Surrogate-model predictions

surrogate DFT-HSE06 run on monoclinic ZrO2 [P21/c, No. 14], nearest-neighbor Co_i–O_i pair finished: E_b (positive if bound) for (Co_i–O_i) (q = +3) formed from Co_i (q = +3) + O_i (q = 0) = 0.31 eV